The following values are all machine-learning estimates of the named functional's results, rather than calculations or measurements. Some random noise has been added.

For reference, the estimated HSE06 pair binding energy (neutral charge states, negative if unbound) for wurtzite BeO with the O vacancy sitting right next to the As-on-O substitution is 3.51 eV.
The work of separation (relaxed, with the impurity staying on whichever surface gives the lower energy) obtained with estimated r2SCAN for rock salt-type TiN(110) covered first with a sheet density of 6.3e14 O atoms per cm² and then with Co(0001) (remark: not checked against measurements) is 1.34 J/m2.
With estimated HSE06, the defect-pair binding energy (all species neutral, positive for attraction) for the Co-on-In substitution paired with substitutional Ge on the In site at nearest-neighbour distance in InP (F-43m) is 0.7 eV.
The estimated r2SCAN functional places the dopant segregation energy for Hf at an interstitial site located at the Ge(111)/Pd2Ge (Fe2P type) boundary (remark: an idealized interface) at -3.5 eV.
